crystal & method & remark & work of separation [J/m^2] \\
\hline
Sr(111)/MgO(110) (rock salt structure) & ML-r2SCAN+rVV10 & this method failed a lab check & 1.54 \\
Bi(0001) on WO2(111) (tugarinovite structure) & ML-r2SCAN+rVV10 & this method failed a lab check & 0.63 \\
In(101) on Si3N4(10−10) (α-silicon nitride structure) & ML-r2SCAN+rVV10 & this method failed a lab check & 1.50 \\
Al3Sc(111) on HfSiO4(100) (zircon structure) & ML-r2SCAN+rVV10 & this method failed a lab check & 0.93 \\
RuAl(110)/Ti-terminated Ti$_{3}$SiC$_{2}$(0001) (312 MAX structure) & ML-r2SCAN+rVV10 & this method failed a lab check & 4.98 \\
Re(0001)/BaO(001) (rock salt structure) & ML-r2SCAN+rVV10 & this method failed a lab check & 1.03 \\
Mg(0001)/B-terminated AlB$_{2}$(10$\bar{1}$4) (aluminium diboride structure) & ML-r2SCAN+rVV10 & this method failed a lab check & 1.89 \\
Ca(001) on LiTaO3(10−10) (lithium niobate structure) & ML-r2SCAN+rVV10 & this method failed a lab check & 1.48 \\
Ir(111) on Si-ended Ti3SiC2(0001) (312 MAX structure) & ML-r2SCAN+rVV10 & this method failed a lab check & 4.67 \\
Pt(111) on Ni2Si(100) (Co2Si structure) & ML-r2SCAN+rVV10 & this method failed a lab check & 3.89 \\
Pt(111) on W-ended W2B(001) (CuAl2 structure) & ML-r2SCAN+rVV10 & this method failed a lab check & 5.93 \\
Ir(111) on WSi2(001) (molybdenum disilicide structure) & ML-r2SCAN+rVV10 & this method failed a lab check & 4.97 \\
Sb(0001) on NbC(110) (rock salt structure) & ML-r2SCAN+rVV10 & this method failed a lab check & 1.71 \\
Ru(0001)/Nb-terminated Nb$_{2}$AlC(0001) (211 MAX structure) & ML-r2SCAN+rVV10 & this method failed a lab check & 5.89 \\
TiN(001) on GaN(10−10) (wurtzite structure) & ML-r2SCAN+rVV10 & this method failed a lab check & 1.33 \\
Cu(001)/KMgF$_{3}$(110) (cubic perovskite structure) & ML-r2SCAN+rVV10 & this method failed a lab check & 0.56 \\
RuAl(110) on MgSiN2(100) (β-NaFeO2 structure) & ML-r2SCAN+rVV10 & this method failed a lab check & 2.35 \\
CuPd(110)/V-terminated VB$_{2}$(0001) (aluminium diboride structure) & ML-r2SCAN+rVV10 & this method failed a lab check & 4.78 \\
Ru(0001)/MgF$_{2}$(101) (rutile structure) & ML-r2SCAN+rVV10 & this method failed a lab check & 0.68 \\
Sc(0001)/KBr(001) (rock salt structure) & ML-r2SCAN+rVV10 & this method failed a lab check & 0.43 \\
Ru(0001)/V$_{2}$C(111) (ζ-Fe2N structure) & ML-r2SCAN+rVV10 & this method failed a lab check & 4.46 \\
TiN(001) on LiGaO2(010) (β-NaFeO2 structure) & ML-r2SCAN+rVV10 & this method failed a lab check & 1.43 \\
V(110) on Ga2O3(100) (β-gallia structure) & ML-r2SCAN+rVV10 & this method failed a lab check & 2.25 \\
Tl(0001) on Ca-ended CaTiO3(010) (orthorhombic perovskite structure) & ML-r2SCAN+rVV10 & this method failed a lab check & 0.55 \\